Zr5Bi3 (P4/nmm)
functional: ML-PBEsol
electrical resistivity at 300 K: 71 μΩ cm

Rb2Sc6Te9 (P-62m)
functional: ML-r²SCAN
electrical resistivity at 300 K: 85 μΩ cm

Sc2InC (P63/mmc)
functional: ML-r²SCAN
electrical resistivity at 300 K: 23.4 μΩ cm

TiBi (Fm-3m)
functional: ML-r²SCAN
electrical resistivity at 300 K: 56 μΩ cm